| compound | theory | remark | formation energy [eV atom⁻¹] |
|---|---|---|---|
| a-Zn0.52Ge0.48O1.48 | ML-r2SCAN+rVV10 | a learned potential made the glass | -1.68 |
| amorphous Hf59Zr23Y18 oxide | ML-r2SCAN+rVV10 | a learned potential made the glass | -3.76 |
| a-Se0.52Te0.37Sb0.11 | ML-r2SCAN+rVV10 | a learned potential made the glass | 0.03 |
| a-N0.57H0.26Ni0.17 (mass density 2.320 g cm⁻³) | ML-r2SCAN+rVV10 | a learned potential made the glass | 0.07 |
| amorphous Ti43Ta37Al10Cu10 oxide | ML-r2SCAN+rVV10 | a learned potential made the glass | -3.05 |
| amorphous Hf70W30 oxide | ML-r2SCAN+rVV10 | a learned potential made the glass | -3.16 |
| a-Sn0.65Zn0.16Zr0.13W0.06O1.9 | ML-r2SCAN+rVV10 | a learned potential made the glass | -2.01 |
| amorphous H53Si44O3 at 2.287 g/cm³ | ML-r2SCAN+rVV10 | a learned potential made the glass | 0.09 |
| amorphous Ti59Co41 oxide | ML-r2SCAN+rVV10 | a learned potential made the glass | -2.76 |
| amorphous Si62K27Fe11 oxide | ML-r2SCAN+rVV10 | a learned potential made the glass | -2.80 |
| a-Se0.7Si0.22Te0.08 | ML-r2SCAN+rVV10 | a learned potential made the glass | -0.24 |
| Ni0.5Y0.43Si0.07 metallic glass | ML-DFT (r2SCAN) | a learned potential made the glass | -0.35 |
| amorphous Fe84Ta10Hf6 | ML-DFT (r2SCAN) | a learned potential made the glass | 0.10 |
| a-Sn0.54In0.32Ge0.14O1.84 | ML-r2SCAN+rVV10 | a learned potential made the glass | -1.75 |
| amorphous Y44B35Co21 oxide | ML-r2SCAN+rVV10 | a learned potential made the glass | -3.08 |
| a-Hf0.7Si0.18Sc0.12O1.94 | ML-r2SCAN+rVV10 | a learned potential made the glass | -3.59 |